Machine-learning estimates, not calculations

According to ML-r2SCAN+rVV10, trigonal Ti₆O(0001)/tetragonal cobalt distannide (101) has an interfacial work of separation of 3.36 J m-2.